Estimated by a model fitted to DFT

Formula & Symmetry & System & Method & Remark & Result \\
\hline
m-hafnia & - & lithium replacing hafnium adjacent to an oxygen self-interstitial (Li$_{\mathrm{Hf}}$–O$_{\mathrm{i}}$) & surrogate HSE & shallow levels aren't counted & (0/+) CTL above the VBM 1.1 eV \\
silicon & - & interstitial chromium (Cr$_{\mathrm{i}}$) diffusion, 1+ charge state & surrogate r²SCAN & - & migration barrier 0.75 eV \\
α-Al2O3 & R-3c & I on O's site next to Si on Al's site & ML-estimated HSE & - & complex binding energy (isolated defects minus complex) for Fermi energy at the valence band edge -0.96 eV \\
4H-silicon carbide & - & interstitial manganese adjacent to interstitial vanadium & ML-estimated HSE & shallow levels aren't counted & (3+/4+) CTL above the VBM 0.25 eV \\
zinc oxide & - & lithium replacing zinc adjacent to interstitial manganese (Li$_{\mathrm{Zn}}$–Mn$_{\mathrm{i}}$) & ML-HSE & - & complex binding energy (isolated defects minus complex) for neutral pair from neutral constituents 3.15 eV \\